# Machine-learning estimates for known or invented materials (not calculations)

tetragonal MgZnSi2P4 [I-4]
functional: ML-DFT-r2SCAN
α_V/3 at 300 K: 4.7 10⁻⁶/K

tetragonal YThAs2 [I41/amd]
functional: ML-r2SCAN+rVV10
shear modulus μ: 56 GPa

CaMo on amorphous ZrO2 with 4.5 O/nm² between them
functional: ML-DFT-r2SCAN
remark: a learned potential made the glass; this method failed a lab check
effective work function: 3.51 eV

Y5Si3/SiGe (110) metal-semiconductor junction
functional: ML-DFT-r2SCAN
energy per unit interface area: 0.11 J m⁻²